Ba2GeSe2S2 (space group P2_1/m, #11) was studied in ML-r²SCAN+rVV10 (remark: without LO-TO splitting), where its top optical phonon equals 399 cm⁻¹. Within ML-r²SCAN+rVV10, C18H12F4I2N2 (space group P-1, #2) (remark: without LO-TO splitting) is found to have a top optical phonon of 3107 cm⁻¹. Na2ZrCl4 (space group Pbam, #55) was studied in ML-r²SCAN+U (remark: without LO-TO splitting), where its top optical phonon equals 283 cm⁻¹. Ca2Zn3CuP6O21 (space group P2_1/c, #14) was studied in ML-r2SCAN meta-GGA (remark: without LO-TO splitting), where its top optical phonon equals 1228 cm⁻¹. YPd (space group P4/mmm, #123) was studied in ML-r2SCAN meta-GGA (remark: without LO-TO splitting), where its top optical phonon equals 142 cm⁻¹. Within ML-r2SCAN meta-GGA, BaPbSi3O9 (space group P-6c2, #188) (remark: without LO-TO splitting) is found to have a top optical phonon of 1106 cm⁻¹. Within ML-r2SCAN meta-GGA, Be4Ga5Fe6B5 (space group Cm, #8) (remark: without LO-TO splitting) is found to have a top optical phonon of 905 cm⁻¹. Within ML-r2SCAN meta-GGA, La2YTe24Mo18 (space group R-3, #148) (remark: without LO-TO splitting) is found to have a top optical phonon of 279 cm⁻¹. GaSi3C3N (space group Cm, #8) was studied in ML-r2SCAN meta-GGA (remark: without LO-TO splitting), where its top optical phonon equals 906 cm⁻¹. Na2BeO2 (space group P21/c) was studied in ML-r2SCAN meta-GGA (remark: without LO-TO splitting), where its top optical phonon equals 1098 cm⁻¹. BeV2O2F8 (space group P-1, #2) was studied in ML-r²SCAN+rVV10 (remark: without LO-TO splitting), where its top optical phonon equals 1261 cm⁻¹. Y2BiInO7 (space group C222_1, #20) was studied in ML-r²SCAN+U (remark: without LO-TO splitting), where its top optical phonon equals 697 cm⁻¹. Hg2MoO3(SeO3) (space group C2/c) was studied in ML-r2SCAN meta-GGA (remark: without LO-TO splitting), where its top optical phonon equals 923 cm⁻¹. La3MnAlTe7 (space group P63) was studied in ML-r²SCAN+rVV10 (remark: without LO-TO splitting), where its top optical phonon equals 324 cm⁻¹. CaMg (space group Pm-3m) was studied in ML-r2SCAN meta-GGA (remark: without LO-TO splitting), where its top optical phonon equals 193 cm⁻¹. Within ML-r²SCAN+rVV10, PtIn15Se16S8 (space group Cm, #8) (remark: without LO-TO splitting) is found to have a top optical phonon of 340 cm⁻¹. ScTaO4 (space group P2/c, #13) was studied in ML-HSE06 hybrid DFT (remark: without LO-TO splitting), where its top optical phonon equals 840 cm⁻¹. EuCoSeS (space group P6_3mc, #186) was studied in ML-r2SCAN meta-GGA (remark: without LO-TO splitting), where its top optical phonon equals 319 cm⁻¹. KAsN2 (space group Pbcm, #57) was studied in ML-r2SCAN meta-GGA (remark: without LO-TO splitting), where its top optical phonon equals 1021 cm⁻¹. Within ML-r²SCAN+U, KV4O9 (space group Pc, #7) (remark: without LO-TO splitting) is found to have a top optical phonon of 999 cm⁻¹. Within ML-r²SCAN+rVV10, LaInTe2 (space group R-3m, #166) (remark: without LO-TO splitting) is found to have a top optical phonon of 136 cm⁻¹. RaMgSbF (space group P4/nmm, #129) was studied in ML-r²SCAN+rVV10 (remark: without LO-TO splitting), where its top optical phonon equals 286 cm⁻¹. Sr2LaVN4 (space group Pmn2_1, #31) was studied in ML-r2SCAN meta-GGA (remark: without LO-TO splitting), where its top optical phonon equals 801 cm⁻¹. Within ML-r²SCAN+U, LiCa2PuO6 (space group P2_1/c, #14) (remark: without LO-TO splitting) is found to have a top optical phonon of 725 cm⁻¹. CaLaO(InO3) (space group Pnma, #62) was studied in ML-r2SCAN meta-GGA (remark: without LO-TO splitting), where its top optical phonon equals 621 cm⁻¹. Within ML-r²SCAN+U+rVV10, K4Co2Ag8C5O9 (space group P-1, #2) (remark: without LO-TO splitting) is found to have a top optical phonon of 1734 cm⁻¹. Gd2Zn2O5 (space group P2_13, #198) was studied in ML-r2SCAN meta-GGA (remark: without LO-TO splitting), where its top optical phonon equals 633 cm⁻¹. Within ML-r²SCAN+rVV10, La3YSb4Te4 (space group Pm, #6) (remark: without LO-TO splitting) is found to have a top optical phonon of 181 cm⁻¹. Within ML-r2SCAN meta-GGA, AgHfVO5 (space group C2/c, #15) (remark: without LO-TO splitting) is found to have a top optical phonon of 924 cm⁻¹. Within ML-r2SCAN meta-GGA, WTe9O30 (space group Pnna) (remark: without LO-TO splitting) is found to have a top optical phonon of 926 cm⁻¹. Within ML-r2SCAN meta-GGA, SmBCa2O5 (space group P2_1/c, #14) (remark: without LO-TO splitting) is found to have a top optical phonon of 1185 cm⁻¹. HoAlMoO6 (space group P-31c) was studied in ML-r2SCAN meta-GGA (remark: without LO-TO splitting), where its top optical phonon equals 817 cm⁻¹.